ML estimates for real and hypothetical materials

InCTe2 [P-3m1] was studied in ML-r2SCAN+rVV10, where its Drude plasma energy ħΩ_p equals 3.45 eV.
Zr3NaTe6 [R-3] was studied in ML-DFT-r2SCAN, where its Drude plasma energy ħΩ_p equals 2.21 eV.
Within ML-DFT-r2SCAN, D019 Al3Gd is found to have a Drude plasma energy ħΩ_p of 3.66 eV.
Within ML-DFT-r2SCAN, Co10V2Mn3Ti [P4/mmm] is found to have a Drude plasma energy ħΩ_p of 2.84 eV.
CoHf3C7 [Amm2] was studied in ML-DFT-r2SCAN, where its Drude plasma energy ħΩ_p equals 2.69 eV.
Bi2CaLi [Pnma] was studied in ML-DFT-r2SCAN, where its Drude plasma energy ħΩ_p equals 2.83 eV.
Within ML-DFT-r2SCAN, Ni9Mn2Nb [P4/mmm] is found to have a Drude plasma energy ħΩ_p of 3.13 eV.
Within ML-DFT-r2SCAN, Al15TiTb4 [Immm] is found to have a Drude plasma energy ħΩ_p of 3.56 eV.
Ca6Y3Ga19Si2AgPt6 [Pc] was studied in ML-DFT-r2SCAN, where its Drude plasma energy ħΩ_p equals 3.17 eV.
Within ML-DFT-r2SCAN, Ba3Co7Zn2 [R-3m] is found to have a Drude plasma energy ħΩ_p of 2.24 eV.
Within ML-DFT-r2SCAN, Cu2Co4Zr6Ge3 [Fmm2] is found to have a Drude plasma energy ħΩ_p of 1.81 eV.
Within ML-DFT-r2SCAN, ScFePd6 [P4/mmm] is found to have a Drude plasma energy ħΩ_p of 4.16 eV.